ML-r2SCAN meta-GGA predicts that a CoBa/ZrO$_2$ stack (remark: a learned potential made the glass) has an unrelaxed W$_{ad}$ of 2.4 J/m². ML-r2SCAN meta-GGA predicts that a Ga$_3$Ir/ZrO$_2$ stack (remark: a learned potential made the glass) has an unrelaxed W$_{ad}$ of 1.0 J/m². ML-r2SCAN meta-GGA gives a crystalline W$_3$Nb/Al$_2$O$_3$ stack (remark: a learned potential made the glass) an unrelaxed W$_{ad}$ of 2.7 J/m². ML-r2SCAN meta-GGA gives a crystalline Sc$_3$Lu/HfO$_2$ stack (remark: a learned potential made the glass) an unrelaxed W$_{ad}$ of 4.5 J/m². ML-r2SCAN meta-GGA predicts that an InW/Al$_2$O$_3$ stack, with 2 O/nm² at the interface (remark: a learned potential made the glass) has an unrelaxed W$_{ad}$ of 1.3 J/m². ML-r2SCAN meta-GGA gives a crystalline W$_3$ZrN$_4$/ZrO$_2$ stack, with 4.5 O/nm² at the interface (remark: a learned potential made the glass) an unrelaxed W$_{ad}$ of 4.7 J/m². ML-r2SCAN meta-GGA gives Au3W on amorphous Al2O3 (remark: a learned potential made the glass) an unrelaxed W$_{ad}$ of 0.7 J/m². ML-r2SCAN meta-GGA predicts that a Pb$_3$Sc/HfSiO$_4$ stack, with 7 O/nm² at the interface (remark: a learned potential made the glass) has an unrelaxed W$_{ad}$ of 2.4 J/m².